hexagonal CsAu4 [No. 187], (0001) surface by ML-r²SCAN -> meta-GGA (r2SCAN) adsorption energy for *S -0.8 eV